Estimated by a model fitted to DFT

Within ML-HSE06, Sn migration by the vacancy mechanism in SiC (F-43m) (3C, on C's site, paired with a vacancy of C, charge +1) is found to have a migration barrier of 6.71 eV.

Within ML-estimated HSE06, the P_Al-Fe_i complex in wurtzite AlN is found to have a E_B (neutral) of 1.31 eV.

Within ML-HSE06, K replacing a Ga atom beside Cl on the N site in wurtzite GaN (P63mc) is found to have a binding energy (positive if they attract) (Cl_N(+2) + K_Ga(-2) → Cl_N–K_Ga(0)) of 2.4 eV.

The Ca_Zr-W_Hf pair in HfZrO4 (Pc) (an ordered alloy) was studied in ML-predicted HSE06, where its fixed-charge binding energy (q = 0) equals 0.93 eV.

The Be_Hf-Nb_Hf complex in baddeleyite-type HfO2 was studied in ML-predicted HSE06, where its complex binding energy, Be_Hf(-2) + Nb_Hf(0) → Be_Hf–Nb_Hf(-2) equals 0.22 eV.